According to ML-r²SCAN+rVV10 with HSE06 band edges, a zinc-for-gallium substitution in chalcopyrite-ordered Ga2SbAs (optimal growth conditions for forming the defect) (remark: further charges may be stable) has a formation energy with Fermi level in mid gap of -0.06 eV.
At the ML-r²SCAN with HSE06 band edges level, a fluorine-for-tellurium substitution in Li8N2Te [#109] (optimal growth conditions for forming the defect) (remark: further charges may be stable) shows a formation energy with Fermi level in mid gap of 1.14 eV.
At the ML-r²SCAN+rVV10 with HSE06 band edges level, Hg on Te's site in Hg3MgTe4 [P-43m] (in the growth that favours it most) (remark: further charges may be stable) shows a formation energy with Fermi level in mid gap of 1.17 eV.
According to ML-r²SCAN+rVV10 with HSE06 band edges, an oxygen-for-arsenic substitution in Cd2GeSiAs4 [#82] (optimal growth conditions for forming the defect) (remark: further charges may be stable) has a formation energy with Fermi level in mid gap of 2.51 eV.